Q: What does ML-r2SCAN give for Sc3Li4Te4 [Immm]?
A: The enthalpy of formation is -1.01 eV atom⁻¹.

Task: estimate the ML-r2SCAN+rVV10 result for Rb3Cr2Cl9 [P21/c].
Answer: enthalpy of formation -1.92 eV atom⁻¹

Task: estimate the ML-r2SCAN result for La5Sc6 [Cmmm].
Answer: enthalpy of formation 0.10 eV atom⁻¹

Task: estimate the ML-r2SCAN result for Pt3Hf2Ge [R-3m].
Answer: enthalpy of formation -0.92 eV atom⁻¹